compound	space group	case	method	remark	result
monoclinic BaLa3AgSbTe4	Pm	-	ML-HSE06	-	estimated Eg 0.0 eV
amorphous 45HfO2-21.2B2O3-30MgO-3.8Al2O3 (mol%)	-	-	ML-r2SCAN+rVV10	a learned potential made the glass	formation energy -3.2 eV per atom
LiInS2	Pna21	-	ML-G0W0 with spin-orbit coupling	-	estimated Eg 3.9 eV
amorphous As47Ge25Sb10Se18	-	-	ML-r2SCAN+rVV10	a learned potential made the glass	dens. 5.0 g/cm³
amorphous 62.3TiO2-19.8Al2O3-18SiO2 (mol%)	-	-	an ML model of a learned potential	-	dens. 3.5 g/cm³
Zr3BS2	C2/m	(011) surface	ML-r2SCAN+D4	-	surface energy per unit area 1.6 J/m2
trigonal Ca5SnS6	P-3m1	interstitial Ga	an ML model of the study of a defect (r2SCAN, against HSE06's band edges)	further charges may be stable	formation energy of the defect with the Fermi level at mid-gap, under growth conditions that favour it 2.4 eV
tetragonal K3Mn2Br2Cl5	I4/mmm	-	ML-HSE06	-	estimated Eg 5.3 eV
CuAu(101) deposited on M′-fergusonite-type YTaO4(−111)	-	-	ML-r2SCAN+rVV10	this method failed a lab check	interfacial cleavage energy 0.7 J/m2
Na7ZrSb7O23	I41	O vacancy	ML-HSE06	further charges may be stable	donor level (+/0) above Ev 2.8 eV
orthorhombic KAg2VSe4	Ama2	-	ML-r²SCAN	-	high-frequency dielectric constant 6.3
trigonal PdIrSO6	P-31c	neutral missing S atom, S-rich growth conditions	ML-r²SCAN	-	energy of formation 4.7 eV
rhombohedral Fe3Mg2Te2	R-3m	-	ML-r²SCAN	-	incompressibility 52 GPa
monoclinic Nb2VC2	C2/m	-	ML-PBEsol	-	room-temperature resistivity 23 uOhm cm
(001) monoclinic Ca3Ga2O6 surface	P2_1/c	from the bulk band edges	ML-HSE06	-	ionization potential 6.3 eV
TiN(100)/YInO3(11-20)	-	-	ML-r2SCAN+rVV10 with HSE06 band edges	this method failed a lab check	Schottky barrier to the conduction band 0.0 eV